Neural-network predictions for possibly hypothetical materials (not calculations):

## CaIn₃Ge₄ (P3m1)
ML-r2SCAN meta-GGA results
ħω_p: 3.18 eV